ML-r2SCAN predicts that tetragonal Ba11Y (space group P4/mmm) has a resistivity times mean free path along worst axis of 82 ×10⁻¹⁶ Ω m².
ML-r2SCAN gives rhombohedral Ru3Sb2Ta2 (space group R3m) a volume of 17.9 Å³ per atom.
ML-r2SCAN predicts that tetragonal AgCoInO2 (space group I-4m2) has an interband ε2 (0.5 eV) of 8.2.
ML-r2SCAN gives orthorhombic GaRh2Sc2 (space group Immm) a permittivity at 633 nm (ε2) of 13.7.